Estimated by a model fitted to DFT

Al(100) grown on Ni5Ge3(110)
functional: ML-estimated r2SCAN+rVV10
work of separation W_sep: 2.8 J/m^2

Pt3Sn(111) on top of Cu2O(111)
functional: ML-estimated r2SCAN+rVV10
remark: this method failed a lab check: a work of adhesion's change between two substrates
work of separation W_sep: 2.3 J/m^2

Pm-3m Pd3Sn(100) on Fm-3m CdF2(111)
functional: ML-estimated r2SCAN+rVV10
remark: this method failed a lab check: work of separation
work of separation W_sep: 0.7 J/m^2

IrGe(011) grown on SnTe(100)
functional: ML-estimated r2SCAN+rVV10
remark: this method failed a lab check: work of separation
work of separation W_sep: 1.3 J/m^2

Pnma Pd3B(110) on Im-3m Ta(110)
functional: ML-estimated r2SCAN+rVV10
work of separation W_sep: 4.3 J/m^2

Pm-3m NdZn(111) on Fm-3m PbSe(111)
functional: ML-estimated r2SCAN+rVV10
remark: this method failed a lab check: work of separation
work of separation W_sep: 2 J/m^2

Ru(0001) on top of Li2CO3(001)
functional: ML-estimated r2SCAN+rVV10
remark: this method failed a lab check: a work of adhesion's change between two substrates
work of separation W_sep: 0.5 J/m^2

NdTe(100) grown on cubic HfO2(111)
functional: ML-estimated r2SCAN+rVV10
remark: this method failed a lab check: work of separation
work of separation W_sep: 0.7 J/m^2

Cu2O(111) grown on Nd2O2S(0001)
functional: ML-estimated r2SCAN+rVV10
work of separation W_sep: 1.3 J/m^2

Ti8C5(01-15) grown on Ag3Sn(100)
functional: ML-estimated r2SCAN+rVV10
work of separation W_sep: 2.7 J/m^2

Co(0001) on top of Ta2C(0001)
functional: ML-estimated r2SCAN+rVV10
remark: this method has passed no lab check, and failed one on pairs that react
work of separation W_sep: 5.6 J/m^2

ZnV2O6(001) grown on monoclinic HfO2(10-1)
functional: ML-estimated r2SCAN+rVV10
work of separation W_sep: 1.8 J/m^2

Y(0001) on top of K-ended KMgF3(001)
functional: ML-estimated r2SCAN+rVV10
remark: this method failed a lab check: a work of adhesion's change between two substrates
work of separation W_sep: 0.5 J/m^2

Er(0001) grown on LiTaO3(11-20)
functional: ML-estimated r2SCAN+rVV10
remark: this method failed a lab check: work of separation
work of separation W_sep: 2.5 J/m^2

PbClF(001) grown on LaSF(101)
functional: ML-estimated r2SCAN+rVV10
work of separation W_sep: 0.7 J/m^2

NbGa3(101) grown on Hf2Si(211)
functional: ML-estimated r2SCAN+rVV10
work of separation W_sep: 3.4 J/m^2

P4132 Ta3Al2C(110) on Pm-3m SrMg(110)
functional: ML-estimated r2SCAN+rVV10
work of separation W_sep: 2.3 J/m^2

CoB(210) grown on Rh(100)
functional: ML-estimated r2SCAN+rVV10
work of separation W_sep: 4.6 J/m^2

hexagonal BN(0001) grown on CaCl2(010)
functional: ML-estimated r2SCAN+rVV10
work of separation W_sep: 0.2 J/m^2

Ti3O(10-11) grown on LiPb(11-20)
functional: ML-estimated r2SCAN+rVV10
work of separation W_sep: 2 J/m^2

KO(111) grown on GaF3(01-12)
functional: ML-estimated r2SCAN+rVV10
work of separation W_sep: 0.6 J/m^2

Ag5SbS4(010) grown on TlBiS2(01-12)
functional: ML-estimated r2SCAN+rVV10
work of separation W_sep: 0.6 J/m^2

YPtSb(110) grown on Na2HgO2(001)
functional: ML-estimated r2SCAN+rVV10
work of separation W_sep: 0.9 J/m^2

Cd(0001) on top of VSi2(0001)
functional: ML-estimated r2SCAN+rVV10
remark: this method has passed no lab check, and failed one on pairs that react
work of separation W_sep: 1.4 J/m^2

Ni(100) grown on Sn(110)
functional: ML-estimated r2SCAN+rVV10
work of separation W_sep: 2.9 J/m^2

Ti2C(100) grown on LaOCl(001)
functional: ML-estimated r2SCAN+rVV10
remark: this method failed a lab check: work of separation
work of separation W_sep: 0.7 J/m^2

La10Si8O3(10-10) grown on MoP(10-10)
functional: ML-estimated r2SCAN+rVV10
work of separation W_sep: 2.3 J/m^2

Mo2N(100) grown on GaAs(110)
functional: ML-estimated r2SCAN+rVV10
remark: this method failed a lab check: work of separation
work of separation W_sep: 1.6 J/m^2

TaRu(101) grown on Ga2Se3(010)
functional: ML-estimated r2SCAN+rVV10
remark: this method failed a lab check: work of separation
work of separation W_sep: 2.2 J/m^2

Ru4Si3(001) grown on YH2(111)
functional: ML-estimated r2SCAN+rVV10
work of separation W_sep: 2.4 J/m^2

Cmcm CaAg(001) on Cmcm TiSi2(021)
functional: ML-estimated r2SCAN+rVV10
work of separation W_sep: 2 J/m^2

Pnma Ca2SiO4(100) on Pm-3m KMgH3(110)
functional: ML-estimated r2SCAN+rVV10
work of separation W_sep: 0.8 J/m^2